Estimates for ideal, clean interfaces

crystal  functional  remark  W_sep [J m⁻²]
MgCu₂(110) (Fd3̄m)/Mo₃Ga(110) (Pm3̄n) interface  ML-estimated r²SCAN+rVV10  -  4.8
dimolybdenum nitride (101) (I4₁/amd)/titanium aluminide (110) (P4/mmm) interface  ML-estimated r²SCAN+rVV10  -  4.1
cobalt digermanide (201) (Cmce)/SrNbO₃(100) (Pnma) interface  ML-estimated r²SCAN+rVV10  -  2.2
niobium tetratelluride (110) (P4/mcc)/tantalum arsenide (103) (I4₁md) interface  ML-estimated r²SCAN+rVV10  -  0.6
BST50(100) (I4mm) [perovskite (110)]/gallium nitride (110) (F4̄3m) interface  ML-estimated r²SCAN+rVV10  -  2
zirconium dihydride (112) (I4/mmm)/rhenium(101̄1) (P6₃/mmc) interface  ML-estimated r²SCAN+rVV10  -  3.7
Immm V3B4(001) on Pm-3m Ti3InN(111)  ML-estimated r²SCAN+rVV10  -  4.4
pentatungsten trisilicide (100) (I4/mcm)/boron arsenide (110) (F4̄3m) interface  ML-estimated r²SCAN+rVV10  this method failed a lab check: work of separation  1.9
Ta₂Se₃(101̄) (P2₁/m)/LaPt₂(111) (Fd3̄m) interface  ML-estimated r²SCAN+rVV10  -  1.6
Zr₅Te₄(110) (I4/m)/magnesium indium sulfide (100) (Fd3̄m) interface  ML-estimated r²SCAN+rVV10  this method failed a lab check: work of separation  0.9
lead titanate (100) (P4mm)/scandium fluoride (100) (Pm3̄m) interface  ML-estimated r²SCAN+rVV10  -  0.7
HoRh(110) (Pm3̄m)/VRh₃(110) (Pm3̄m) interface  ML-estimated r²SCAN+rVV10  -  4
KPrO₂(101̄4) (R3̄m)/lithium tantalate (112̄0) (R3c) interface  ML-estimated r²SCAN+rVV10  -  1.1
KDyS₂(101̄4) (R3̄m)/strontium pyroniobate (010) (Cmc2₁) interface  ML-estimated r²SCAN+rVV10  -  0.8
PdCoO₂(011̄2) (R3̄m)/barium cerate (001) (Pnma) interface  ML-estimated r²SCAN+rVV10  this method failed a lab check: work of separation  1.6
NdHg(100) (Pm3̄m)/potassium magnesium hydride (110) (Pm3̄m) interface  ML-estimated r²SCAN+rVV10  this method failed a lab check: work of separation  1.2